Machine-learning estimates for possibly hypothetical materials (not first-principles results):

CuLaPdY (Amm2); ML-r2SCAN; N(EF) including spin-orbit coupling 0.73 per eV per atom
I8K3O40Rb21 (Cmcm); ML-r2SCAN; F_vib(50 K) 49.1 meV atom⁻¹
RuFe4 (I4/m); ML-r2SCAN; reflectivity (550 nm) 55.6 %
film of InP(100) on CuS2(100); ML-r2SCAN+rVV10; closest atomic contact across the interface 2.24 angstrom